Source of all values: a machine-learned model estimating the named method's output, not calculations or measurements. Some random noise has been added.

Evaluating the defect-pair binding energy (all species neutral, positive for attraction) for the nearest-neighbour configuration of an adsorbed palladium atom and one silicon atom in place of a host W atom in monolayer tungsten diselenide with estimated HSE06 gives 3.3 eV.
The pair binding energy (neutral defects, positive means attraction) that estimated HSE06 assigns to a P dopant on an O site complexed with a F interstitial defect in rutile titanium dioxide is 3.2 eV.
Method: estimated HSE06; property: pairing energy (neutral defects, positive means attraction); structure: arsenic-site nitrogen adjacent to arsenic-site bromine in cubic boron arsenide (F-43m); value: 2.0 eV.
Q: What is the estimated HSE06 E_b (neutral pair from neutral constituents, positive = bound) for the Al_La-Nᵢ associate in A-lanthanum(III) oxide? A: about 0.8 eV.
When the $\mathrm{Cr_{Al}}$–$\mathrm{Mn_{i}}$ complex in zinc-blende aluminium arsenide (No. 216) is treated with estimated HSE06, the binding energy (positive if they attract) (between neutral defects) is 1.5 eV.
Within the estimated HSE06 approximation, the pairing energy (positive = bound) for neutral defects for the (B_W + Hf_W) complex in 2H-WSe2 takes the value 0.4 eV.
Checked the estimated HSE06 binding energy for neutral defects (positive means attraction) for the H–Cd complex (H$_{\mathrm{i}}$–Cd$_{\mathrm{Ge}}$) in quartz-type germanium oxide and got about 5.11 eV.
Entry for the Ge–Si complex (GeCd–SiTe) in cadmium(II) telluride: estimated HSE06 binding energy (positive if they attract) (between neutral defects) = about 2.2 eV.
If estimated HSE06 is used for F on O's site next to Mg on Si's site in α-quartz SiO2 (P3221), the resulting pair binding energy (neutral pair from neutral constituents, positive if bound) is 7.5 eV.
In the case of As on O's site next to F on O's site in β-Ga2O3 (C2/m), the association energy (neutral defects, energy released on pairing) from estimated HSE06 is 1.5 eV.
Based on estimated HSE06, the binding energy Eb (isolated defects minus complex) for neutral defects for the Ni–P complex (Ni_{W}–P_{W}) in 2H-tungsten diselenide is estimated at about 0.8 eV.
The estimated HSE06 result for the binding energy (positive if they attract) (between neutral defects) of the S_{N}–S_{N} center in 2H-AlN is 0.6 eV.
Modelling P on S's site next to interstitial B in 2H-MoS2 (P63/mmc) with estimated HSE06, one finds that the E_bind for neutral pair from neutral constituents (positive means attraction) is 2.23 eV.
Estimated HSE06 predicts the binding energy (positive if they attract) (between neutral defects) for La on Zn's site next to interstitial H in zinc-blende ZnSe (F-43m) to be 1.8 eV.
The predicted complex binding energy (sum of the two neutral formation energies minus that of the neutral pair) for the B_Mo substitutional defect next to one oxygen atom in place of a host Se atom in monolayer molybdenum diselenide, using estimated HSE06, is 0.22 eV.
In estimated HSE06, the association energy for neutral pair from neutral constituents (positive means attraction) associated with the complex formed by yttrium incorporated on the silicon sublattice and a silicon vacancy in alpha-quartz SiO₂ is about 3.3 eV.
